compound; symmetry; method; ε″ (interband, 1.25 eV)
Li₂Ce₂Al₃Ge₁₀W₆; Pmm2, orthorhombic; ML-r2SCAN meta-GGA; 20.2
Sr-Pt-Co compound Sr₂PtCo₆; P3̄m1, trigonal; ML-r2SCAN meta-GGA; 29.5
Ru6Ag; I4/mmm; ML-r2SCAN meta-GGA; 70
Be₂ZnAs₃ (beryllium zinc arsenide); Cmcm, orthorhombic; ML-r2SCAN+rVV10; 5.32
ThPt2Ge2; P4/nmm; ML-r2SCAN meta-GGA; 20.5
Nb-Pt compound Nb₂Pt; I4/mmm, tetragonal; ML-r2SCAN meta-GGA; 40.5
Ta-Cr-Ru-Pt compound Ta₃Cr₂Ru₆Pt; P6̄m2, hexagonal; ML-r2SCAN meta-GGA; 42.5
Ba-Rh-Pt-Ga compound BaRh₂PtGa₄; R3̄m, rhombohedral; ML-r2SCAN meta-GGA; 23.2
Y-Au-Cu compound YAuCu₃; I4mm, tetragonal; ML-r2SCAN meta-GGA; 25.7
Ca3Pd3Al; Cmcm; ML-r2SCAN meta-GGA; 20.7
LaSbAuAl; F4̄3m, cubic; ML-r2SCAN meta-GGA; 30.1
CaAcGe3; Cmcm; ML-r2SCAN meta-GGA; 22.2
La₂Ir₆AlB (lanthanum iridium aluminum boride); I4mm, tetragonal; ML-r2SCAN meta-GGA; 35.9
Co₅PdS₈ (cobalt palladium sulfide); F4̄3m, cubic; ML-r2SCAN meta-GGA; 16.4
Ca-Ni-In compound Ca₃NiIn₅; P6̄2m, hexagonal; ML-r2SCAN meta-GGA; 34.3
Si2WPt9; P4/mmm; ML-r2SCAN meta-GGA; 30.5
Zr-Ni-Pt-In compound Zr₃Ni₂PtIn₃; P6̄2m, hexagonal; ML-r2SCAN meta-GGA; 26.7
Rh₅Zr₂B₂P; P4/mbm, tetragonal; ML-r2SCAN meta-GGA; 22.2
Ac₄SiSb₂S; Cmmm, orthorhombic; ML-r2SCAN+rVV10; 9.8
Nb6PtSb; Pm-3; ML-r2SCAN meta-GGA; 50.8
Ba-Co-Ga compound BaCo₂Ga₂; Fddd, orthorhombic; ML-r2SCAN meta-GGA; 29.4
BaRhZnGa; R3m; ML-r2SCAN meta-GGA; 20.0
Sc₃PbTe (scandium lead telluride); P6̄2m, hexagonal; ML-r2SCAN meta-GGA; 19.3
Sc-Ni-Zn-Sn compound Sc₃NiZn₃Sn₂; P6̄2m, hexagonal; ML-r2SCAN meta-GGA; 26.4